Estimates, from a fitted model

# ML-estimated band-gap energy [eV]
CsLaZnS3: 3.5
CsSmSnS4: 2.7
CeGa3S5.64Se0.36: 2.4
Na6Y3Mo3As9P2: 0.73
S0.4Te0.6: 1.2
Ta3O4.2S1.8N: 2.2
Hg2Ga2S3I4 [P21/c, No. 14]: 2.4
AsS2O: 2.8
ZnGaAlO0.16S3.84: 3.9
Pd0.9Pt0.1O2: 0.76
CsSn0.94Ge0.06Br3: 1.8
NaLa5SiS10: 2.9
RuSn0.03S1.93: 1.4
Cd0.05Ga0.9Se0.1Sb0.95: 0.73
ZnCrAsS: 0.9
Na3BiCl6: 3.4
Hf0.98Co0.02Se2: 1.2
K2ZnSnO4: 3.5
In2Se2.9S0.1: 1.7
CdS0.43Se0.57: 1.9
PtS1.8Se0.2: 0.9
Rb2Cu2P2In2S9: 2.5
Ge0.5Sn0.5S: 1.4
LaAgGeS4: 2.8